Approximate values from a learned model:

With ML-r2SCAN meta-GGA, we obtain for the (10-1) surface of SrBa3GeSi (P21/m) a r2SCAN E<sub>ad</sub>(COOH) of -2.04 eV.